Machine-learning estimates, not calculations

wurtzite GaN [P63mc], Te on N's site next to a vacancy of N by ML-hybrid DFT (HSE06) -> binding energy (positive if they attract) (Te_N(+1) + v_N(-1) → Te_N–v_N(0)) 1.75 eV
ordered Hf0.5Zr0.5O2 [Pc], Be–C complex (Be(i)–C(Hf)), ordered arrangement of the alloy atoms by ML-estimated hybrid DFT (HSE06) -> binding energy (positive if they attract) (C_Hf(0) + Be_i(+2) → C_Hf–Be_i(+2)) 1.83 eV
diamond-cubic germanium [Fd-3m], K–Si complex (K(i)–Si(Ge)) by ML-hybrid DFT (HSE06) -> binding energy (positive if they attract) (between neutral defects) 0.03 eV
2H-WSe2 [P63/mmc], Ti on W's site next to interstitial H by ML-estimated hybrid DFT (HSE06) -> binding energy (positive if they attract) (Fermi level at mid-gap) 1.05 eV
MgO [Fm-3m], Al on Mg's site next to interstitial C by ML-hybrid DFT (HSE06) -> binding energy (positive if they attract) (between neutral defects) 2.88 eV
corundum (alumina), O–Li complex (O(i)–Li(i)) by ML-hybrid DFT (HSE06) -> binding energy (positive if they attract) (between neutral defects) 4.4 eV
β-Ga2O3 [C2/m], Cd on Ga's site next to Fe on Ga's site by estimated hybrid DFT (HSE06) -> binding energy (positive if they attract) (Cd_Ga(+1) + Fe_Ga(+1) → Cd_Ga–Fe_Ga(+2)) 0.08 eV
monoclinic hafnium oxide [P2_1/c], Ti–Ta complex (TiHf–TaHf) by ML-estimated hybrid DFT (HSE06) -> binding energy (positive if they attract) (Ta_Hf(+1) + Ti_Hf(-1) → Ta_Hf–Ti_Hf(0)) 0.34 eV